Estimates from a network trained on simulations for known or invented materials (not calculations).

- lead on H-terminated diamond (111): ML-DFT (r2SCAN) specific interface energy γi -0.66 J/m2
- ScRu on InAlP2 (001): ML-DFT (r2SCAN) specific interface energy γi -0.78 J/m2